- Sr2NdScBe2S2O5 [No. 36]: ML-r²SCAN largest harvesting figure 1.15 GPa
- Ga3AlP4 [No. 121]: ML-r²SCAN strongest infrared line 405 cm-1
- CsAgBa2O6 [P21/c]: ML-r2SCAN with spin–orbit coupling r2SCAN gap with the coupling 1.27 eV
- InZr3F15 [No. 167]: ML-r2SCAN with spin–orbit coupling r2SCAN gap with the coupling 6.44 eV
- Na10Bi4O3 [No. 139]: ML-r2SCAN+rVV10 states at Fermi level with spin-orbit coupling 0.239 per eV per atom
- TlY(CO3)2 [No. 15]: ML-r2SCAN with spin–orbit coupling r2SCAN gap with the coupling 4.61 eV
- Li2Sb(PO4)F2 [No. 14]: ML-r2SCAN+U density 3.61 g/cm³
- Ba4Zn4GeCl4O4F6 [No. 139]: ML-r²SCAN electron density of states mass 0.79 m_e